Neural-network predictions for real and hypothetical materials.

compound & symmetry & system & functional & remark & result \\
\hline
In$_{0.625}$Al$_{0.375}$P–In$_{0.625}$Al$_{0.375}$As heterointerface, (001) orientation, at the in-plane lattice constant of InP & - & - & ML-HSE06+SOC & this method failed a lab check & conduction-band edge of In$_{0.625}$Al$_{0.375}$As above that of In$_{0.625}$Al$_{0.375}$P -0.44 eV \\
CdBaS$_{2}$ (cadmium barium sulfide) & P3m1, #156 & Cd vacancy defect & ML-r2SCAN+rVV10 with HSE06 band edges & further charges may be stable & (-/0) level relative to the valence band maximum 0.99 eV \\
Pr$_{2}$TeO$_{6}$ (001) & P2$_{1}$2$_{1}$2$_{1}$, #19 & - & ML-RPBE & - & DFT-RPBE adsorption energy E$_{ads}$ of O 2.52 eV \\
amorphous Y–Hf–Li alloy (81 at.% Y, 10 at.% Hf and 9 at.% Li) & - & - & ML-r²SCAN & a learned potential made the glass & mass density (ρ) 5.00 g/cm3 \\
crystalline Mo$_{3}$WC$_{4}$/ZrO$_{2}$, with 4.5 O/nm² at the interface & - & - & ML-r²SCAN & a learned potential made the glass; this method failed a lab check & EWF 4.27 eV \\
Im-3m Mo(111) on Pnma BeAl2O4(010) & - & - & ML-r2SCAN+rVV10 with HSE06 band edges & this method failed a lab check & barrier height Φ$_{Bn}$ 3.41 eV \\
crystalline ScN/ZrO$_{2}$, with 4.5 O/nm² at the interface & - & - & ML-r²SCAN & a learned potential made the glass; this method failed a lab check & EWF 4.06 eV \\
Rb$_{2}$Sc$_{2}$Be$_{3}$S$_{7}$ (rubidium scandium beryllium sulfide) & P6$_{3}$/mmc, #194 & (11$\bar{2}$4) slab & ML-r²SCAN & - & ionization potential 5.12 eV \\